Estimates for ideal, clean interfaces

We ran ML-predicted r²SCAN+rVV10 on Mo5Si3(101) [I4/mcm] on a TiAl3(112) [I4/mmm] substrate and found that its ideal work of separation is 3.84 J/m2. When BaNb4O6(100) [P4/mmm] on a ScSb(100) [Fm-3m] substrate is calculated with ML-predicted r²SCAN+rVV10, the ideal work of separation is 2.41 J/m2. When Fd-3m C(100) on Fm-3m KF(100) is calculated with ML-predicted r²SCAN+rVV10, the ideal work of separation is 0.43 J/m2. We ran ML-predicted r²SCAN+rVV10 on I4/mcm Ir3Si(110) on Ia-3 Mg3P2(100) (remark: this method failed a lab check: work of separation) and found that its ideal work of separation is 2.8 J/m2. When Si(110) [Fd-3m] on an YCuO2(10-10) [P63/mmc] substrate is calculated with ML-predicted r²SCAN+rVV10, the ideal work of separation is 1.53 J/m2. When Ag(111) [Fm-3m] on a Cu3Au(111) [Pm-3m] substrate is calculated with ML-predicted r²SCAN+rVV10, the ideal work of separation is 2.44 J/m2. We ran ML-predicted r²SCAN+rVV10 on Ba3P14(010) [P21/c] on a SrZnO2(101) [Pnma] substrate and found that its ideal work of separation is 0.67 J/m2. When NbRu(110) [P4/mmm] on a FePt(101) [P4/mmm] substrate is calculated with ML-predicted r²SCAN+rVV10, the ideal work of separation is 4.48 J/m2.